formula, functional, remark, mass density ρ_m [g/cc]
"glassy yttrium-silicon-boron-phosphorus (14 at.% Y, 6 at.% Si, 15 at.% B and 65 at.% P)", ML-DFT (r2SCAN), a learned potential made the glass, 3.7
amorphous Zn90In8Ga2 oxide, ML-r²SCAN+rVV10, a learned potential made the glass, 5.7
"non-crystalline iron-cobalt-boron (55 at.% Fe, 36 at.% Co and 9 at.% B)", ML-DFT (r2SCAN), a learned potential made the glass, 7.9
amorphous Si92Zr8 oxynitride with 46% N, ML-r²SCAN+rVV10, a learned potential made the glass, 2.9
glassy Si21.6Al9.1Zr4.2O65.2, ML-r²SCAN+rVV10, a learned potential made the glass, 2.7
amorphous W59Hf32Ti9 oxide, ML-r²SCAN+rVV10, a learned potential made the glass, 6.1
glassy Hf37Ti5O5.8N52.2, ML-r²SCAN+rVV10, a learned potential made the glass, 9.8
glassy Zr18Ba13.5Sr9.4O59, ML-r²SCAN+rVV10, a learned potential made the glass, 5.1
glassy Nb18.2Mg18.2O63.6, ML-r²SCAN+rVV10, a learned potential made the glass, 4.2
"non-crystalline tungsten-aluminum-zirconium-boron (69 at.% W, 13 at.% Al, 4 at.% Zr and 14 at.% B)", ML-DFT (r2SCAN), a learned potential made the glass, 15.1
glassy Si17Nb10.6Al2.6Hf1.9O68, ML-r²SCAN+rVV10, a learned potential made the glass, 3.3
amorphous Hf84Cu13Si3 oxide, ML-r²SCAN+rVV10, a learned potential made the glass, 9.0
"non-crystalline tungsten-hafnium-cobalt-silicon (63 at.% W, 23 at.% Hf, 8 at.% Co and 6 at.% Si)", ML-DFT (r2SCAN), a learned potential made the glass, 16.0
amorphous In65Ga27Ge8 oxide, ML-r²SCAN+rVV10, a learned potential made the glass, 6.3
glassy La31.8Al13.6O27.3N27.3, ML-r²SCAN+rVV10, a learned potential made the glass, 5.6
"amorphous HfO2–Ta2O5 (95.8 mol% HfO2, 4.2 mol% Ta2O5)", ML-r²SCAN+rVV10, a learned potential made the glass, 9.4